| Compound | Space group | Method | Energy at which direct absorption first reaches 10 per micrometre [eV] |
|---|---|---|---|
| Mn2AlOsO6 | #14 | ML-r2SCAN shifted to the HSE06 gap | 2.0 |
| NiP2(NH3)2O6 | P-1 | ML-r2SCAN+U shifted to the HSE06 gap | 7.0 |
| Tl3Cd2F7 | Immm | ML-r2SCAN shifted to the HSE06 gap | 5.0 |
| K2CdBr2Cl2 | #40 | ML-r2SCAN shifted to the HSE06 gap with spin–orbit coupling | 5.3 |
| Tc7Al6O19 | P-1 | ML-r2SCAN+U shifted to the HSE06 gap | 1.8 |
| Ag3Al2BiS6 | #12 | ML-r2SCAN+rVV10 shifted to the HSE06 gap | 2.7 |
| TlHg2AsS5 | P21/c | ML-r2SCAN+rVV10 shifted to the HSE06 gap | 3.0 |
| BiSbO2S | #2 | ML-r2SCAN shifted to the HSE06 gap | 3.2 |
| In(C3H6O)2(SCN)2 | #2 | ML-r2SCAN+rVV10 shifted to the HSE06 gap | 4.3 |
| Hf2N2S | #194 | ML-r2SCAN shifted to the HSE06 gap | 4.0 |
| Cs2AmO2F4 | #12 | ML-r2SCAN shifted to the HSE06 gap | 5.6 |
| Ti3Bi3NO12 | #4 | ML-r2SCAN shifted to the HSE06 gap | 4.1 |